- tetragonal MgCd2ZnSe4 in No. 121: ML-r2SCAN+rVV10 effective mass (holes) 0.84 m₀
- Rb2Te(O2)4 in P21/c: ML-r²SCAN effective mass (holes) 21.6 m₀
- SrIn2F8 in I-4: ML-r²SCAN effective mass (holes) 13.5 m₀
- Ba2Ta2(HP5O16)(PO4)2 in P21/m: ML-r²SCAN effective mass (holes) 14.9 m₀
- Rb3ZnF5 in P-1: ML-r²SCAN effective mass (holes) 11.9 m₀
- triclinic NaLi3Ac4Be8H32 in No. 1: ML-r²SCAN effective mass (holes) 2.52 m₀
- monoclinic Dy5(BO3)2F9 in No. 15: ML-r²SCAN effective mass (holes) 7.8 m₀
- monoclinic Zr2CoIrAs2 in No. 6: ML-r²SCAN effective mass (holes) 0.84 m₀
- orthorhombic Ca2PN3 in No. 64: ML-r²SCAN effective mass (holes) 1.03 m₀
- K3Y2NpS6 in C2/m: ML-r2SCAN+rVV10 effective mass (holes) 9.2 m₀
- monoclinic Cs8Ba3PaPb3Cl24 in No. 5: ML-r2SCAN+rVV10 effective mass (holes) 48 m₀
- cubic CsAu in No. 216: ML-r²SCAN effective mass (holes) 1.56 m₀
- triclinic FeAsS4 in No. 2: ML-r2SCAN+rVV10 effective mass (holes) 3.5 m₀
- monoclinic Rb2IrCl4F2 in No. 12: ML-r2SCAN+rVV10 effective mass (holes) 4.4 m₀
- orthorhombic K2CaF4 in No. 55: ML-r²SCAN effective mass (holes) 11.7 m₀
- monoclinic KBrRe2O8 in No. 12: ML-r²SCAN effective mass (holes) 8.1 m₀
- CsAg2Sb in Pmmn: ML-r2SCAN+rVV10 effective mass (holes) 0.37 m₀
- monoclinic ZnNi7B16O32 in No. 5: ML-r2SCAN+U effective mass (holes) 12.1 m₀
- CsY3F10 in Fm-3m: ML-r2SCAN+rVV10 effective mass (holes) 8.3 m₀
- orthorhombic Gd2S3 in No. 62: ML-r²SCAN effective mass (holes) 0.92 m₀
- Sr2AlVO6 in P-1: ML-r2SCAN+rVV10 effective mass (holes) 2.13 m₀
- BaSr7Ge8O24 in P2/m: ML-r2SCAN+U effective mass (holes) 3.20 m₀
- hexagonal Y2(SeO3)3 in No. 176: ML-r²SCAN effective mass (holes) 8.3 m₀
- monoclinic TlGeClF2 in No. 11: ML-r2SCAN+rVV10 effective mass (holes) 1.21 m₀
- InIrCl6 in C2: ML-r2SCAN+rVV10 effective mass (holes) 2.46 m₀
- triclinic Ca2Mo3Se8 in No. 2: ML-r2SCAN+U effective mass (holes) 2.23 m₀
- BaPtS6 in P-1: ML-r2SCAN+rVV10 effective mass (holes) 1.48 m₀
- Pb2PuO5 in C2/m: ML-r²SCAN effective mass (holes) 3.4 m₀
- triclinic KLi2AcB2As3 in No. 2: ML-r2SCAN+rVV10 effective mass (holes) 0.91 m₀
- rhombohedral NaRuF6 in No. 166: ML-r2SCAN+rVV10 effective mass (holes) 9.4 m₀
- monoclinic Sr7MgZn8Ge16N32 in No. 8: ML-r²SCAN effective mass (holes) 2.04 m₀
- triclinic AgHgH5C5IN6 in No. 2: ML-r2SCAN+rVV10 effective mass (holes) 3.6 m₀